O on Br's site in CsCdBr3 (P63/mmc) was studied in ML-r²SCAN+rVV10 with HSE06 band edges (remark: further charges may be stable), where its transition level above valence band (+1/0) equals 1.6 eV. the interface of InxAl1−xP (x = 0.875) with Zn0.5Mg0.5Se0.4375Te0.5625, strained to InAs0.0625P0.9375 (001) was studied in ML-HSE06+SOC (remark: this method failed a lab check), where its hole barrier from the first layer into the second equals 0.1 eV. monoclinic BaMn2SnO6 (C2/m) was studied in ML-r²SCAN+U, where its estimated band gap equals 1.8 eV. monoclinic CaNd6Hg2O12 (P2_1) was studied in ML-DFT-r2SCAN, where its electronic permittivity equals 4.4. cubic hafnium pyrovanadate (Pa-3) was studied in ML-DFT-r2SCAN, where its electronic permittivity equals 3.8. P-3m1 TiSe2(0001) on P-4m2 Si3Ge(110) [diamond structure (100)] was studied in ML-r²SCAN+rVV10 with HSE06 band edges (remark: this method failed a lab check), where its electron barrier equals 0.4 eV. Ba2AgO2(BO3) (C2/m) was studied in ML-DFT-r2SCAN, where its estimated band gap equals 0.6 eV. Within ML-GW (G₀W₀@r²SCAN), tetragonal AgCuMg2Se4 (I-42m) is found to have an estimated band gap of 0.3 eV. Within ML-HSE06+SOC, the interface of In0.625Al0.0625Ga0.3125As with AlSb, strained to InP (001) (remark: this method failed a lab check) is found to have a hole barrier from the first layer into the second of -0.5 eV. Within ML-r²SCAN+rVV10, C19Na16ClNO (P-1) is found to have a hole mass of 6 m_e. Within ML-DFT-r2SCAN, the interface between OsPb and a-SiO2 (remark: a learned potential made the glass; this method failed a lab check) is found to have an effective work function of 3.9 eV. amorphous W90H10 at 2.841 g/cm³ was studied in ML-r²SCAN+rVV10 (remark: a learned potential made the glass), where its Young's modulus equals 362 GPa.